Rough figures, taken from calculations and perturbed at random

[approximate HSE06] monoclinic HfO2 (space group P21/c), Ca on Hf's site next to W on Hf's site: binding energy (positive if they attract) (Ca_Hf(-2) + W_Hf(+1) → Ca_Hf–W_Hf(-1)) = 0.75 eV